The numbers that follow are not calculations or measurements: all are machine-learned estimates of what the specified method would give. Some random noise has been added.

Property: segregation energy (dopant energy at the best interface site minus that inside the semiconductor); system: a substitutional Ga atom at the boundary between Si (100) and a film of PtGe (remark: an idealized interface); ML-predicted r2SCAN value: -0.8 eV.
Density functional theory with ML-predicted HSE06 puts the binding energy Eb for neutral defects (isolated defects minus complex) for As on Si's site next to Ba on Si's site in zinc-blende SiGe (F-43m, an ordered alloy) at about 1.4 eV.
Here the segregation energy for a single Sb atom replacing Ge at the TaGe2/Ge (110) interface (remark: an idealized interface) is given by ML-predicted r2SCAN as -1.2 eV.
With exchange and correlation described by ML-predicted r2SCAN, the interface segregation energy for an extra Au atom between lattice sites at the interface between CoSi2 (fluorite type) and SiGe (110) (remark: an idealized interface) is -1.65 eV.
Density functional theory with ML-predicted HSE06 puts the E_bind (neutral pair from neutral constituents, energy released on pairing) for a nearest-neighbor H_i–O_Se pair in zinc blende ZnSe (F-43m) at 2.5 eV.
ML-predicted r²SCAN+rVV10 work of separation for Cu (111) in contact with α-cristobalite-type SiO2 (101) across an interface containing S at 3.7 atoms per nm² (remark: this method failed a lab check: a work of adhesion's change between two substrates): 0.47 J/m².
Using ML-predicted HSE06, we find that the capture energy (drop in energy on adding one neutral interstitial to the neutral cluster) for one Ru atom in an interstitial position held at a vacancy with two S on neighbouring lattice sites in Si-I is 2.3 eV.
This section concerns the Sn<sub>Sr</sub>-Co<sub>Ti</sub> associate in antiferrodistortive SrTiO<sub>3</sub>, whose E<sub>b</sub> (energy released on pairing) for neutral defects in ML-predicted HSE06 is 2.9 eV.
